Estimated by a model fitted to DFT

| Compound | Space group | Case | Theory | Result |
|---|---|---|---|---|
| gallium monoarsenide | - | Cl_{As}-F_{As} complex | ML-hybrid DFT (HSE06) | pair binding energy for Cl_{As}²⁺ + F_{As}²⁺ → (Cl_{As}-F_{As})⁴⁺ (positive if bound) -0.62 eV |
| bixbyite scandium(III) oxide | - | C_{O}-C_{O} complex | ML-predicted hybrid DFT (HSE06) | pair binding energy for neutral pair from neutral constituents (positive if bound) 4.63 eV |
| rutile (titanium(IV) oxide) | - | Be_{Ti}-N_{O} complex | estimated hybrid DFT (HSE06) | pair binding energy for Be_{Ti}²⁻ + N_{O}⁴⁺ → (Be_{Ti}-N_{O})²⁺ (positive if bound) 1.58 eV |
| polar orthorhombic hafnium dioxide | Pca2₁ | Sn_{Hf}-Liᵢ complex | ML-predicted hybrid DFT (HSE06) | pair binding energy for n-type limit, EF = Ec (positive if bound) -0.41 eV |
| 4H-carborundum | - | Ge_{C}-Ti_{Si} complex | estimated hybrid DFT (HSE06) | pair binding energy for neutral pair from neutral constituents (positive if bound) 0.27 eV |
| 2H-tungsten(IV) sulfide | - | Hf_{W}-Mg_{W} complex | ML-predicted hybrid DFT (HSE06) | pair binding energy for Hf_{W}⁻ + Mg_{W}⁰ → (Hf_{W}-Mg_{W})⁻ (positive if bound) 0.93 eV |
| wurtzite beryllium monoxide | - | Ge_{Be}-Vac_{O} complex | ML-predicted hybrid DFT (HSE06) | pair binding energy for neutral pair from neutral constituents (positive if bound) 2.61 eV |
| wurtzite AlN | P63mc | Br on N's site next to interstitial Li | estimated hybrid DFT (HSE06) | pair binding energy for Br_{N}⁰ + Liᵢ⁻ → (Br_{N}-Liᵢ)⁻ (positive if bound) 0.96 eV |